Estimates, from a fitted model

Table. ML-estimated Young modulus [GPa].
samarium terbium hydride Sm₀.₀₅Tb₀.₉₅H₂: 132
In₄Ru₃ intermetallic: 157
Sm₂Y₄Ge₄O₁₇: 145
Ru₇Pt₆ intermetallic: 373
Fe₀.₇₃Cu₀.₂₇ intermetallic: 140
ZrTaTiMnNbC5 (space group Fm-3m): 420
W2Os: 407
CrIn₃ intermetallic: 77
Sr₄Lu₂Ge₄O₁₅: 120
Mg₃Sn₄Pd intermetallic: 59
cerium vanadium phosphide CeVP₃: 156
GaNi₇ intermetallic: 208
Nb0.04V0.96C (space group Fm-3m): 459
NbAlV intermetallic: 208
HfTiInNb: 138
Tm₀.₆Ce₀.₄ intermetallic: 45.3
scandium indium oxide Sc₁.₆In₀.₄O₃: 215
strontium neodymium gallium oxide SrNd₂Ga₂O₇: 203
Al0.776Sn0.024Co6.32W0.88: 263
sodium selenide Na₄Se₃: 30.8
HfP₂O₇: 138
strontium calcium iron arsenide Sr₀.₁Ca₀.₉Fe₂As₂: 73
Ti0.7W0.3C: 519
Ti₃Si₀.₇₇Ge₀.₂₃C₂: 328